Surrogate-model predictions

* cubic indium(III) oxide, Hf–W complex (Hf_In–W_In): ML-predicted HSE06 (remark: shallow levels aren't counted) (3+/4+) CTL above the VBM 2.22 eV
* hexagonal lanthana, Zn–vacancy complex (Zn_La–V_La): ML-estimated HSE06 (remark: shallow levels aren't counted) (2−/−) CTL above the VBM 1.24 eV
* 4H-silicon carbide (space group P6₃mc), Pt–C complex (Pt_C–Cᵢ): ML-estimated HSE06 (remark: shallow levels aren't counted) (+/2+) CTL above the VBM 1.15 eV
* wurtzite aluminum nitride (space group P6₃mc), C–Fe complex (C_Al–Fe_Al): ML-predicted HSE06 (remark: shallow levels aren't counted) (+/2+) CTL above the VBM 0.32 eV